Machine-learning estimates, not calculations

compound  theory  remark  work of separation W_sep [J m-2]
Hf₃AlN(001) [Cmcm]/AgGaTe₂(103) [I4̄2d] interface  estimated r2SCAN+rVV10  this method failed a lab check: work of separation  2.11
Ti₃Se₄(101̄0) [P6₃/m]/Y₂BiO₂(101) [I4/mmm] interface  estimated r2SCAN+rVV10  -  1.32
Li(100) [Im3̄m]/ErMg(110) [Pm3̄m] interface  estimated r2SCAN+rVV10  -  1.34
Cmce CoGe2(110) on P4/mmm MnIr(101)  estimated r2SCAN+rVV10  -  3.41
Ru(0001) on CaO(001)  estimated r2SCAN+rVV10  this method failed a lab check: a work of adhesion's change between two substrates  1.01
La(0001) [P6₃/mmc]/Ti₂InN(0001) [P6₃/mmc] interface  estimated r2SCAN+rVV10  -  2.77
NaYS₂(0001) [R3̄m]/Tl₂PtCl₆(111) [Fm3̄m] interface  estimated r2SCAN+rVV10  -  0.49
HfMo₂(111) [Fd3̄m]/CaO₂H₂(0001) [P3̄m1] interface  estimated r2SCAN+rVV10  this method failed a lab check: work of separation  1.4
Pd₃Te₂(110) [Cmcm]/ZrTe(112̄0) [P6̄m2] interface  estimated r2SCAN+rVV10  -  1.99
Ir₄Si₅(101̄) [P2₁/m]/Sc₃InN(111) [Pm3̄m] interface  estimated r2SCAN+rVV10  -  3.28
La(001) on TiSi(210) (FeB structure)  estimated r2SCAN+rVV10  this method has passed no lab check, and failed one on pairs that react  2.14
Y₃Ge₅(001) [Fdd2]/HfW₂(100) [Fd3̄m] interface  estimated r2SCAN+rVV10  -  3.72
TiGe₂(111) [Fddd]/Sc₂O₂S(0001) [P6₃/mmc] interface  estimated r2SCAN+rVV10  this method failed a lab check: work of separation  0.36
La₂O₂Te(102) [I4/mmm]/CaZn₂As₂(101̄1) [P3̄m1] interface  estimated r2SCAN+rVV10  -  0.6
R-3c AlF3(01-12) on Pcca BiGaO3(100)  estimated r2SCAN+rVV10  -  1.2
ScRh₃(100) [Pm3̄m]/Ca₃WO₆(101̄) [P2₁/c] interface  estimated r2SCAN+rVV10  this method failed a lab check: work of separation  1.8
K(110) on ZnTiO₃(0001)  estimated r2SCAN+rVV10  this method failed a lab check: a work of adhesion's change between two substrates  1.04
PtCoO₂(0001) [R3̄m]/NiB(111) [Cmcm] interface  estimated r2SCAN+rVV10  -  5.36
Ta₂Ni(110) [I4/mcm]/ErNiSb(110) [F4̄3m] interface  estimated r2SCAN+rVV10  this method failed a lab check: work of separation  3.37
Bi₂Te₂Se(0001) [R3̄m]/Ga₂O₃(0001) [R3̄c] interface  estimated r2SCAN+rVV10  -  0.38
Ta₂B(001) [I4/mcm]/MnAs(101̄0) [P6₃/mmc] interface  estimated r2SCAN+rVV10  -  3.22
LiCoO₂(101̄4) [R3̄m]/Ba₂MgWO₆(100) [Fm3̄m] interface  estimated r2SCAN+rVV10  -  2.38
Pd₂Ge(112̄1) [P6̄2m]/NaI(110) [Fm3̄m] interface  estimated r2SCAN+rVV10  this method failed a lab check: work of separation  0.57
Fm-3m TbAs(100) on P63/mmc AgAlO2(10-10)  estimated r2SCAN+rVV10  this method failed a lab check: work of separation  0.97
MnPt(101) [P4/mmm]/PrOCl(001) [P4/nmm] interface  estimated r2SCAN+rVV10  this method failed a lab check: work of separation  0.5
SrNbO₃(101) [Pnma]/TiRe(100) [Pm3̄m] interface  estimated r2SCAN+rVV10  -  3.18
P63/mmc Ru(10-11) on Fm-3m Ca(100)  estimated r2SCAN+rVV10  -  2.58
Cr(110) [Im3̄m]/Cr₃C₂(001) [Pnma] interface  estimated r2SCAN+rVV10  -  5.11
Hf(0001) [P6₃/mmc]/Cu₃Sn(001) [Pmmn] interface  estimated r2SCAN+rVV10  -  3.34
LaPb₃(111) [Pm3̄m]/Sb(0001) [R3̄m] interface  estimated r2SCAN+rVV10  -  0.62
CdS(100) [F4̄3m]/NdOCl(001) [P4/nmm] interface  estimated r2SCAN+rVV10  -  0.51
MnSb(101̄0) [P6₃/mmc]/Pt₂Si(112) [I4/mmm] interface  estimated r2SCAN+rVV10  -  2.31